Rough figures, taken from calculations and perturbed at random

When substitutional Ga on the Si sublattice paired with N in place of one C atom in 4H-SiC is calculated with approximate HSE06, the energy lowering upon pairing, Ga_Si(-1) + N_C(+1) → Ga_Si–N_C(0) is 1.13 eV.

When one S atom in place of a host N atom with S occupying one N site as its nearest neighbour in wurtzite AlN is calculated with approximate HSE06, the energy lowering upon pairing, S_N(+1) + S_N(+1) → S_N–S_N(+2) is -0.85 eV.